A fitted model's guesses for known or invented materials (not calculations)

We ran ML-r2SCAN meta-GGA on V2Pd6Si [P-3m1, no. 164] and found that its Im ε_inter at ħω = 1.25 eV is 36.1.
We ran ML-r2SCAN meta-GGA on Mg2Ta2Ru7C2 [R-3m] and found that its plasmonic figure of merit −ε′/ε″ at 633 nm is 0.00.
We ran ML-r2SCAN+rVV10 shifted to the HSE06 gap on SnGaS3 [P21/c, no. 14] and found that its direct absorption onset at α = 1 μm⁻¹ is 2.32 eV.
When BaAlAsO [P63mc] (at 300 K) is calculated with ML-r2SCAN meta-GGA, the frequency at 90% cumulative lattice thermal conductivity is 137 cm⁻¹.